Estimated by a model fitted to DFT

We ran ML-estimated hybrid DFT (HSE06) on vacancy-assisted diffusion of substitutional yttrium on gallium sites in GaP (space group F-43m, cubic) (zinc-blende, 3- charge state) and found that its migration barrier is 2.33 eV.
When Sb migration by the vacancy mechanism in Ag (space group Fm-3m) (fcc, on Ag's site, paired with a vacancy of Ag) is calculated with ML-DFT (r2SCAN), the migration barrier is 0.6 eV.
We ran estimated DFT (r2SCAN) on Ge_i migration in LaAlO3 (space group R-3c, rhombohedral) (rhombohedral, neutral charge state) and found that its migration barrier is 1.03 eV.
When Al_i migration in Si3N4 (space group P6_3/m, hexagonal) (β-phase, 1- charge state) is calculated with ML-estimated DFT (r2SCAN), the migration barrier is 0.49 eV.
We ran ML-predicted hybrid DFT (HSE06) on Ru_i migration in ZnTe (space group F-43m, cubic) (zinc-blende, 1+ charge state) and found that its migration barrier is 0.78 eV.
We ran ML-estimated DFT (r2SCAN) on Ga_i migration in C (space group Fd-3m, cubic) (diamond-cubic, neutral charge state) and found that its migration barrier is 3.51 eV.
When vacancy-assisted diffusion of substitutional phosphorus on oxygen sites in HfSiO4 (space group I4_1/amd, tetragonal) (zircon-type, 1- charge state) is calculated with surrogate DFT (r2SCAN), the migration barrier is 3.99 eV.
When Mn_i migration in CdTe (space group F-43m, cubic) (zinc-blende, 3+ charge state) is calculated with ML-DFT (r2SCAN), the migration barrier is 0.78 eV.